# Surrogate-model predictions for real and hypothetical materials (not simulated directly)

formula, space group, system, functional, remark, result
ZrN(100) contact to SnSe2 monolayer, -, -, ML-r2SCAN+rVV10 with HSE06 band edges, this method failed a lab check, Schottky barrier Φn 0.00 eV
triclinic LiP(CO3)2, "P-1, no. 2", at 300 K, ML-r2SCAN+U, -, phonon thermal conductivity of the isotopically pure crystal 2.55 W/(m K)